## TaRh3 on β-Ga2O3(-201)
ML-r2SCAN results
interface energy: 1.64 J/m²

## BiTc2O8I (P-3m1)
ML-r2SCAN results
electron effective mass: 1.84 electron masses

## Ir2Ga5 (C2/c)
ML-r2SCAN results
plasma frequency: 2.86 eV

## Li2ZrTeO6 (R3), V_O⁰ center, at the O-rich extreme
ML-HSE06 results
formation energy: 3.06 eV

## Ti6C5 (C2/m), carbon–titanium anti-site defect pair, charge: 0
ML-r2SCAN results
energy to exchange two nearby atoms: 12.95 eV

## amorphous Ge20Te59S21
ML-r2SCAN+D3 results
remark: a learned potential made the glass
predicted gap without tail states: 1.13 eV

## cubic NaCl(110) with an orthorhombic IrGe(011) overlayer
ML-r2SCAN+rVV10 results
remark: this method failed a lab check
work of separation: 0.43 J/m²

## amorphous Ge12As8Sb13Se67
an ML model of a learned potential results
density: 4.44 g/cm³

## Rb2AgZn (Cmcm)
ML-r2SCAN results
phonon-limited resistivity at 300 K: 44.0 μΩ cm

## GaSb(001) with a HfGa3 overlayer
ML-r2SCAN results
interface energy: 0.99 J/m²

## NiSc2Se4 (Fmm2)
ML-r2SCAN+rVV10 results
formation energy: -1.45 eV per atom

## cubic MgSe(100) covered by tetragonal CaMoO4(112)
ML-r2SCAN+rVV10 with HSE06 band edges results
valence offset (film less substrate): -3.39 eV

## single-layer α-In2Se3 (octahedral In down) on a Sc(0001) electrode
ML-r2SCAN+rVV10 results
unrelaxed work of separation: 6.59 J/m²

## NaMg3N16Cl3 (P3m1)
ML-r2SCAN+rVV10 results
formation energy: -0.45 eV per atom

## BSeBr (Pca21)
ML-HSE06+D3 results
formation energy: -0.29 eV per atom

## Li3LaAs2 (R-3m)
ML-HSE06+D3 results
predicted band gap: 0.97 eV